Machine-learning estimates, not calculations

| Crystal | Theory | Remark | W<sub>sep</sub> [J/m^2] |
|---|---|---|---|
| cubic MgAu(110) grown on face-centered cubic Au(111) | estimated r2SCAN+rVV10 | - | 2.2 |
| R-3m TlBiS2(0001) on P-421m AgYTe2(101) | estimated r2SCAN+rVV10 | - | 0.45 |
| cubic pyrochlore Ca<sub>2</sub>Ta<sub>2</sub>O<sub>7</sub>(110) grown on monoclinic ScTaO<sub>4</sub>(110) | estimated r2SCAN+rVV10 | - | 1.37 |
| FeSi-type PdGa(100) grown on monoclinic TaSe<sub>3</sub>(10-2) | estimated r2SCAN+rVV10 | - | 0.91 |
| cubic TaN(100) grown on orthorhombic AuSn<sub>4</sub>(110) | estimated r2SCAN+rVV10 | - | 1.15 |
| P213 CoSi(100) on Im-3 IrAs3(100) | estimated r2SCAN+rVV10 | this method failed a lab check: work of separation | 1.94 |
| Fm-3m Rh2P(111) on Cmcm TiSi2(001) | estimated r2SCAN+rVV10 | - | 3.17 |
| cubic ScAl<sub>3</sub>(110) grown on tetragonal Pd<sub>4</sub>Se(100) | estimated r2SCAN+rVV10 | - | 4.42 |
| Cd(0001) bonded to VB(101) | estimated r2SCAN+rVV10 | this method has passed no lab check, and failed one on pairs that react | 1.94 |
| CsCl-type TiRe(110) grown on body-centered cubic K(111) | estimated r2SCAN+rVV10 | - | 1.18 |
| Fm-3m Co2FeSi(110) on Pnma LaGaO3(100) | estimated r2SCAN+rVV10 | this method failed a lab check: work of separation | 2 |
| orthorhombic IrSi(011) grown on cubic KCl(100) | estimated r2SCAN+rVV10 | this method failed a lab check: work of separation | 0.44 |